* hexagonal Ti (titanium) (space group P6_3/mmc, no. 194), dilute Ca dopant: ML-r2SCAN solution energy relative to the elemental solute 2.17 eV
* cubic Pt (platinum) (space group Fm-3m, no. 225), dilute Ru dopant: ML-r2SCAN solution energy relative to the elemental solute -0.08 eV
* hexagonal Zr (zirconium) (space group P6_3/mmc, no. 194), dilute La dopant: ML-r2SCAN solution energy relative to the elemental solute 0.73 eV
* cubic Au (gold) (space group Fm-3m, no. 225), dilute Ru dopant: ML-r2SCAN solution energy relative to the elemental solute 1.41 eV